monoclinic TlSb2S4Cl [C2/m] by ML-hybrid DFT (HSE06) → predicted energy band gap 1.8 eV
monoclinic BaNi2Fe2N4 [P2] by ML-hybrid DFT (HSE06) → predicted energy band gap 0.9 eV